Estimates for ideal, clean interfaces

Compound	Theory	Remark	Work of separation [J/m²]
tetragonal La₂Pd₂O₅(100) deposited on tetragonal AlInP₂(100) [zincblende (110)]	surrogate r2SCAN+rVV10	-	1.58
hexagonal LaGa₂(0001) deposited on cubic BeSe(111)A	surrogate r2SCAN+rVV10	this method failed a lab check: work of separation	1.78
tetragonal Nb₄O₅(100) deposited on orthorhombic Sb₂Se₃(100)	surrogate r2SCAN+rVV10	this method failed a lab check: work of separation	2
hexagonal NbAu₂(101̄0) deposited on bcc W(100)	surrogate r2SCAN+rVV10	-	5.17
cubic NbO(100) deposited on tetragonal AgGaSe₂(101)	surrogate r2SCAN+rVV10	this method failed a lab check: work of separation	2.18
ZnWO₄(010) covered by Hf(0001)	surrogate r2SCAN+rVV10	this method failed a lab check: a work of adhesion's change between two substrates	2.77
tetragonal Ta₂Si(112) deposited on cubic Si(111)	surrogate r2SCAN+rVV10	this method failed a lab check: work of separation	3.77
c-BN(100) deposited on chalcopyrite CuBS₂(101)	surrogate r2SCAN+rVV10	-	1.65
Sr-ended SrVO₃(001) covered by Pd(111)	surrogate r2SCAN+rVV10	this method has passed no lab check, and failed one on pairs that react	1.5
Pm-3m FeRh(100) on P-4m2 InGaAs2(100) [zincblende (110)]	surrogate r2SCAN+rVV10	this method failed a lab check: work of separation	2.33
Fm-3m Al(100) on P-3m1 TiTe2(0001)	surrogate r2SCAN+rVV10	-	0.55
orthorhombic ScAlN₂(100) [wurtzite (11-20)] deposited on orthorhombic BaZnF₄(110)	surrogate r2SCAN+rVV10	-	1.45
Cmcm FeAl6(100) on P6/mmm TaB2(10-11)	surrogate r2SCAN+rVV10	-	2.48
cubic CdTe(110) deposited on monoclinic SrAl₄O₇(001)	surrogate r2SCAN+rVV10	-	0.94
orthorhombic CaAg(010) deposited on orthorhombic BaZnOS(011)	surrogate r2SCAN+rVV10	this method failed a lab check: work of separation	1.11
Fm-3m BaSe(100) on I-42d AgAlTe2(101)	surrogate r2SCAN+rVV10	-	0.47
tetragonal SrCu₂O₂(100) deposited on trigonal MgI₂(0001)	surrogate r2SCAN+rVV10	-	0.37
Pm-3m AuZn(110) on P63/mmc Re(10-10)	surrogate r2SCAN+rVV10	-	3.37
hexagonal Co(101̄0) deposited on hexagonal CaAgAs(101̄0)	surrogate r2SCAN+rVV10	this method failed a lab check: work of separation	2.35
hexagonal Pt₂Si₃(0001) deposited on rhombohedral Ni₃S₂(101̄1)	surrogate r2SCAN+rVV10	-	1.62
B20 PdGa(111) deposited on cubic V₃Sb(100)	surrogate r2SCAN+rVV10	-	3.34
tetragonal ZnSiAs₂(100) deposited on cubic KMgF₃(100)	surrogate r2SCAN+rVV10	-	0.25
tetragonal MoO₂(001) deposited on monoclinic TaTe₂(201̄)	surrogate r2SCAN+rVV10	-	0.67
tetragonal TaP(103) deposited on trigonal SiTe₂(101̄0)	surrogate r2SCAN+rVV10	-	1.06